NaF(100)/Cu2CdGeTe4(001) heterojunction by ML-r2SCAN+rVV10 with HSE06 band edges => band offset VBM(NaF) − VBM(Cu2CdGeTe4) -4.56 eV
GaAs(110)/Si(110) heterojunction, coincidence cell 4 by ML-r2SCAN+rVV10 with HSE06 band edges => band offset VBM(GaAs) − VBM(Si) 0.06 eV
Cmcm Gd3NbO7(100) on Fm-3m LiCl(100) by ML-r2SCAN+rVV10 with HSE06 band edges (remark: 4f levels left out) => band offset VBM(Gd3NbO7) − VBM(LiCl) 0.56 eV
Immm Na2PtO2(001) on P42/mnm CoF2(100) by ML-r2SCAN+rVV10 with HSE06 band edges => band offset VBM(Na2PtO2) − VBM(CoF2) 2.46 eV
P42/ncm AuBr(001) on F-43m InP(110) by ML-r2SCAN+rVV10 with HSE06 band edges => band offset VBM(AuBr) − VBM(InP) -0.39 eV
CaTe(100)/cubic ZrO2(110) heterojunction by ML-r2SCAN+rVV10 with HSE06 band edges => band offset VBM(CaTe) − VBM(ZrO2) 3.16 eV
ScAlN2(100) [wurtzite (11-20)]/GaAs(110) heterojunction by ML-r2SCAN+rVV10 with HSE06 band edges => band offset VBM(ScAlN2) − VBM(GaAs) -1.46 eV
hexagonal BN(0001)/CaP(10-10) heterojunction by ML-r2SCAN+rVV10 with HSE06 band edges => band offset VBM(BN) − VBM(CaP) -3.67 eV
Ag2BaS2(0001)/P(010) heterojunction by ML-r2SCAN+rVV10 with HSE06 band edges => band offset VBM(Ag2BaS2) − VBM(P) -0.56 eV
BaNiF6(11-20)/SrTiO3(100) heterojunction by ML-r2SCAN+rVV10 with HSE06 band edges => band offset VBM(BaNiF6) − VBM(SrTiO3) -2.59 eV
Fm-3m MgO(100) on R-3m RbTbS2(10-14), fit 2 by ML-r2SCAN+rVV10 with HSE06 band edges (remark: 4f levels left out) => band offset VBM(MgO) − VBM(RbTbS2) -1.26 eV
CoF2(100)/tetragonal GeO2(100) heterojunction by ML-r2SCAN+rVV10 with HSE06 band edges => band offset VBM(CoF2) − VBM(GeO2) 0.85 eV